cubic CsCl(110) grown on hexagonal C(0001) by ML-r2SCAN+rVV10 (remark: this method failed a lab check) => work of separation 0.27 J/m2
cuprite Cu2O(110) grown on tetragonal CuBSe2(101) by ML-r2SCAN+rVV10 (remark: this method failed a lab check) => work of separation 1.33 J/m2